# Values estimated by a neural network for known or invented materials

crystal; symmetry; system; theory; result
TaFeSn; Pnma, orthorhombic; (101)-oriented surface; ML-DFT-r2SCAN; E_vac − E_F 4.44 eV
orthorhombic Bi2TeO6 (010) on top of tetragonal CuGaSe2 (110); -; -; ML-r²SCAN+rVV10 with HSE06 band edges; VBM of the film relative to the substrate -2.05 eV